compound	symmetry	system	theory	remark	E(+/0) - E_VBM [eV]
cubic NbLi3S4	#217	Li(i)	ML-HSE06 hybrid DFT	further charges may be stable	2.18
Ba2GeTe2Se2	P21/m	Sb on Ge's site	ML-HSE06 hybrid DFT	further charges may be stable	0.61
Sr4RhTaO8	Cmmm	interstitial H	ML-HSE06 hybrid DFT	further charges may be stable	2.46
KNaO	Pnma	Ba on K's site	ML-r2SCAN+rVV10 with HSE06 band edges	further charges may be stable	3.61
monoclinic Ti4Ag2O9	#12	vanadium substitutional on Ti	ML-r2SCAN with HSE06 band edges	further charges may be stable	1.45
ZnWO3F2	Cmcm	Sc on Zn's site	ML-DD-RSH-CAM	further charges may be stable	5.79
orthorhombic ZnSrO2	#62	La(Sr)	ML-r2SCAN with HSE06 band edges	further charges may be stable	3.83
tetragonal Zn4Cd11CaS16	#121	Co(Ca)	ML-HSE06 hybrid DFT	further charges may be stable	0.08
tetragonal Al4SrC2N2	#84	N(i)	ML-HSE06 hybrid DFT	further charges may be stable	0.61
monoclinic In2Ag2Se3S	#5	Zr(In)	ML-r2SCAN+rVV10 with HSE06 band edges	further charges may be stable	1.14
MgGa2O4	Imma	Cl on O's site	ML-HSE06 hybrid DFT	further charges may be stable	4.53
orthorhombic CuHgO2	#58	Co(Cu)	ML-r2SCAN with HSE06 band edges	further charges may be stable	1.24
CuGa2AsTe2	I-4m2	Co on Cu's site	ML-r2SCAN+rVV10 with HSE06 band edges	further charges may be stable	0.46
polar orthorhombic ZrO2	-	Nb(Zr)	ML-r2SCAN with HSE06 band edges	further charges may be stable	3.77
Lu5B9O21	P2/c	interstitial O	ML-r2SCAN with HSE06 band edges	further charges may be stable	0.87
cubic NbLi3O4	#217	Cl(O)	ML-HSE06 hybrid DFT	further charges may be stable	4.42